- O4 U1 Zn1 (Imma, #74): ML-r2SCAN+U and HSE06 electronic permittivity 4.4